Machine-learning estimates, not calculations

Compound, Functional, Remark, Work of interfacial separation [J/m^2]
CsH(100) with an Au(110) overlayer, ML-estimated r2SCAN+rVV10, this method failed a lab check: work of separation, 1.09
Fe(100) with a PtSi(100) overlayer, ML-estimated r2SCAN+rVV10, -, 3.96
I4/mmm Mn2Au(001) on Pm-3m MgAu(111), ML-estimated r2SCAN+rVV10, -, 2.41
ZrTe(10-10) with a ScGe(001) overlayer, ML-estimated r2SCAN+rVV10, -, 0.88
Cr(100) with a Ni2Si(101) overlayer, ML-estimated r2SCAN+rVV10, -, 3.76
I4/mmm NbGa3(101) on R-3c Ni3C(01-12), ML-estimated r2SCAN+rVV10, -, 4.07
InGaAs2(100) [zincblende (110)] with a Cu2SiS3(010) overlayer, ML-estimated r2SCAN+rVV10, -, 0.48
RbLuSe2(10-14) with a SrMg(110) overlayer, ML-estimated r2SCAN+rVV10, this method failed a lab check: work of separation, 0.5
Zr2InN(0001) with a VH2(110) overlayer, ML-estimated r2SCAN+rVV10, -, 3.67
SrSn(010) with a Ni3Si(100) overlayer, ML-estimated r2SCAN+rVV10, -, 2.12
Ni3Ge(100) with a Cu(100) overlayer, ML-estimated r2SCAN+rVV10, -, 5.14
MgPd(110) with a HgIn(11-20) overlayer, ML-estimated r2SCAN+rVV10, -, 1.8